A fitted model's guesses for known or invented materials:

junction between AgNbO3 and SrTiO3 grown on Ba0.5Pb0.5TiO3(001); an ML model of a dielectric-dependent hybrid with spin–orbit coupling (remark: this method failed a lab check); valence band discontinuity ΔEv (positive if higher in AgNbO3): 0.48 eV
amorphous silicon magnesium oxide (Si0.67Mg0.33O1.67); an ML model of a learned potential; mass per unit volume: 2.42 g/cm3
GdPb2Ni9 (space group R-3m); ML-r2SCAN; E_form: -0.08 eV atom⁻¹
junction between InAs and InxGa1−xAs (x = 0.5) grown on InP(001); ML-HSE06 with spin–orbit coupling (remark: this method failed a lab check); conduction band discontinuity ΔEc (positive if higher in In0.5Ga0.5As): 0.19 eV
junction between GaAs1−xSbx (x = 0.5625) and AlAs1−xSbx (x = 0.4375) grown on In0.625Ga0.375Sb(001); ML-HSE06 with spin–orbit coupling (remark: this method failed a lab check); valence band discontinuity ΔEv (positive if higher in GaAs0.4375Sb0.5625): 0.45 eV
amorphous niobium hafnium zirconium silicon oxide (Nb0.41Hf0.36Zr0.13Si0.1O2.205); ML-r2SCAN+rVV10 (remark: a learned potential made the glass); formation energy E_f: -3.24 eV atom⁻¹
Ba2Sr2YBiO10 (space group C2/m); ML-r2SCAN; average electron effective mass: 0.71 m_0
tetragonal Ga5 Zr2 (space group I4/mmm); ML-r2SCAN; resistivity ρ at 300 K: 20.8 micro-ohm cm
monoclinic F10 Mg2 Mn1 Ni1 (space group P2_1/c); ML-r2SCAN+U and HSE06; ε∞: 2.43
cubic TiW(110) [bcc (110)]/tetragonal AgTaF6(001) interface; ML-r2SCAN+rVV10 (remark: this method failed a lab check); W_sep: 1.62 J m⁻²
1L WSe2/TaC(100); ML-r2SCAN+rVV10; rigid work of separation: 0.60 J m⁻²
trigonal O9 Pb2 Ra2 Zn4 (space group P-3m1), Zn antisite on the Ra site (ZnRa), under the most favorable growth conditions for the defect; ML-r2SCAN with HSE06 band edges (remark: further charges may be stable); E_form (EF at midgap): 1.93 eV
trigonal La1 P2 Pd2 Sr1 (space group P-3m1); ML-r2SCAN; bulk modulus B0: 92 GPa
monoclinic scandium monoboride (space group Pm); ML-r2SCAN; resistivity ρ at 300 K: 32.5 micro-ohm cm
monoclinic lithium orthotantalate (space group P2/c); ML-r2SCANh; static dielectric constant ε0: 17.3
orthorhombic F2 La3 Nb1 O4 Se2 (space group Pnma); ML-HSE06; ε∞: 5.12
cubic GaN(110) on top of cubic GaAs(100); ML-r2SCAN+rVV10 with HSE06 band edges; valence band discontinuity ΔEv (positive if higher in GaN): -1.56 eV
tetragonal Al1 As3 Ga3 P1 (space group I4_1/a); ML-r2SCAN; bulk modulus B0: 75 GPa
orthorhombic Bi1 Li1 Np1 S4 (space group Imma); ML-r2SCAN+rVV10; mh*: 1.33 m_0
rhombohedral Nb3 Ti4 (space group R-3m), (01-15) surface plane; ML-r2SCAN; surface formation energy: 2.08 J m⁻²
SiAs (space group Fd-3m), neutral Si vacancy, Si-rich; ML-r2SCAN+rVV10; E_form: 2.27 eV
rhombohedral Li1 N2 S2 V3 (space group R-3m), (11-20) surface plane; ML-r2SCAN; surface formation energy: 1.11 J m⁻²
a-Zr27.6Al8.7O54.1N9.5; ML-r2SCAN (remark: a learned potential made the glass); static relative permittivity: 22.0
rhombohedral In2 Li8 N4 O5 Sb2 (space group R-3), temp. 300 K; ML-r2SCAN; monoisotopic lattice thermal conductivity: 4.7 W/m·K
a-Si19.5Al11.8Y5.5O60.1N3.2; an ML model of a learned potential; mass per unit volume: 2.91 g/cm3
Ca2ScGeN (space group P4/mmm), neutral N vacancy, N-rich; ML-r2SCAN; E_form: 4.09 eV
monoclinic Co1 F4 Ra1 (space group P2_1); ML-HSE06; estimated band gap: 5.03 eV
trirutile cobalt tantalate; ML-r2SCAN+U, with HSE06's ε∞; static dielectric constant ε0: 32.0
tetragonal O11 Sb2 W2 (space group I4_1md); ML-r2SCAN+rVV10; Tr(κL)/3 of the isotopically pure material at 300 K (BTE, r2SCAN functional): 11.1 W/m·K
monoclinic ZnCa4H2S4·2H2O (space group P2_1/c), (100) surface plane; ML-r2SCAN+rVV10; ionization energy: 5.04 eV
R-3m PtCoO2(01-12) on Ia-3 Sc2O3(110); ML-r2SCAN+rVV10 with HSE06 band edges (remark: this method failed a lab check); electron barrier height: 2.98 eV
monoclinic Ba2 Bi1 Cl1 O3 Se1 Sn1 (space group P2_1), temp. 300 K; ML-r2SCAN; monoisotopic lattice thermal conductivity: 1.01 W/m·K